Approximate values from a learned model for real and hypothetical materials (not simulated directly)

Calculations on a (131)-oriented surface of Ca<sub>3</sub>GeH<sub>2</sub> (Cmcm) with ML-r2SCAN yield a surface energy of 0.73 J/m2.
Calculations on the (011) surface of Sc2MnAl3Rh (Immm) with ML-r2SCAN yield a surface energy of 1.63 J/m2.